Machine-learning estimates, not calculations

* quartz-type GeO2, substitutional Al on the Ge site paired with Sn occupying one Ge site at nearest-neighbour distance: estimated HSE06 binding energy when E_F lies at mid-gap -0.05 eV
* wurtzite GaN, O atom occupying a N site paired with an O atom at an interstitial site: ML-estimated HSE06 complex binding energy for total charge -1 2.2 eV
* bulk hexagonal BN, As replacing a N atom paired with Ga replacing a N atom: surrogate HSE06 pair binding energy at total charge +1 1.1 eV
* ferroelectric orthorhombic HfO2, nearest-neighbour configuration of Nb occupying one Hf site and Mg substituting for Hf: ML-HSE06 complex binding energy for total charge -4 -0.46 eV
* wurtzite ZnO in P63mc, complex of one Co atom in an interstitial position and the Zn vacancy at nearest-neighbour separation: ML-HSE06 Fermi-level-dependent binding energy at the valence band's top 2.65 eV
* bixbyite In2O3, single Te atom replacing O and a single O interstitial on neighbouring sites: estimated HSE06 complex binding energy for total charge +2 1.71 eV
* m-ZrO2, hafnium replacing a zirconium atom beside substitutional arsenic on the zirconium sublattice: ML-HSE06 binding energy of the pair in charge state -1 0.02 eV
* HfZrO4 in Pc, Zn_Hf-Zn_Zr pair, an ordered alloy: ML-predicted HSE06 pair binding energy at total charge -2 0.74 eV